Surrogate-model predictions

crystal, method, remark, work of separation [J/m²]
NbAs₂(001)/Ag₂MoO₄(110) junction, ML-r2SCAN+rVV10, this method failed a lab check: work of separation, 2.45
NbGa₃(001)/MoO₃(100) junction, ML-r2SCAN+rVV10, this method failed a lab check: work of separation, 1.95
ZrTe(112̄0)/SiTe₂(0001) junction, ML-r2SCAN+rVV10, -, 1.55
ZrNi₃(0001)/AlSb(111)B junction, ML-r2SCAN+rVV10, this method failed a lab check: work of separation, 2.23
hexagonal Co(0001)/Pd₇Se₄(010) junction, ML-r2SCAN+rVV10, -, 2.66
Ti₂O₃(0001)/ScS(100) junction, ML-r2SCAN+rVV10, -, 1.19
P6/mmm TiB2(10-11) on Pnma PtSi(101), ML-r2SCAN+rVV10, -, 3.04
AuSn₄(110)/V₅Si₃(100) junction, ML-r2SCAN+rVV10, -, 3.1
Mo₂B(101)/Lu₂Ti₂O₇(100) junction, ML-r2SCAN+rVV10, this method failed a lab check: work of separation, 1.65
R-3m AgScO2(11-20) on P-3m1 MgCl2(0001), ML-r2SCAN+rVV10, -, 0.31
Ta₂Si(112)/tetragonal GeO₂(101) junction, ML-r2SCAN+rVV10, this method failed a lab check: work of separation, 3.28
La(001) on WO2(100) (tugarinovite structure), ML-r2SCAN+rVV10, "this method has passed no lab check, and failed one on pairs that react", 2.48
TiSi₂(010) [Fddd]/CaMg₂Bi₂(0001) junction, ML-r2SCAN+rVV10, this method failed a lab check: work of separation, 1.55
IrSi(011)/PdTe₂(0001) junction, ML-r2SCAN+rVV10, -, 1.3
Ca(111)/Li₃PO₄(010) interface, ML-r2SCAN+rVV10, this method failed a lab check: a work of adhesion's change between two substrates, 0.59
SrTe(100)/CuAlSe₂(110) junction, ML-r2SCAN+rVV10, -, 0.39
Sb(0001)/AlF₃(112̄0) interface, ML-r2SCAN+rVV10, this method failed a lab check: a work of adhesion's change between two substrates, 0.23
Sc₂C(011̄1)/Cu₂CdSiSe₄(010) junction, ML-r2SCAN+rVV10, this method failed a lab check: work of separation, 1.67
BaB₂Se₆(001)/cubic PbTiO₃(110) junction, ML-r2SCAN+rVV10, -, 0.5
TiAl₃(112)/Ni(100) junction, ML-r2SCAN+rVV10, -, 4.39
HfSiS(001)/NiSb(0001) junction, ML-r2SCAN+rVV10, -, 1.82
Fd-3m LaRu2(110) on F-43m YNiSb(110), ML-r2SCAN+rVV10, this method failed a lab check: work of separation, 2.52
VRh₃(100)/CoSi₂(111) junction, ML-r2SCAN+rVV10, -, 4.43
Pm-3m TiRe(110) on Pm-3m LaPb3(110), ML-r2SCAN+rVV10, -, 2.52
I4/mmm In(101) on P4/nmm SmSF(001), ML-r2SCAN+rVV10, this method failed a lab check: work of separation, 0.56
I41/amd YSi2(001) on Im-3m Li(110), ML-r2SCAN+rVV10, -, 2.1
Re(0001)/Pt-terminated PtCoO₂(0001) interface, ML-r2SCAN+rVV10, "this method has passed no lab check, and failed one on pairs that react", 6.42
InGaSb₂(100) [zincblende (110)]/Pr₂O₂Te(103) junction, ML-r2SCAN+rVV10, -, 0.59
TiRu(100)/HoAs(100) junction, ML-r2SCAN+rVV10, -, 2.6
Mg(0001)/Fe₄N(100) junction, ML-r2SCAN+rVV10, -, 2.48
Rb₃AuO(110)/P(010) junction, ML-r2SCAN+rVV10, -, 0.37
Fm-3m Ac(100) on Pm-3m SrTiO3(100), ML-r2SCAN+rVV10, this method failed a lab check: work of separation, 2.69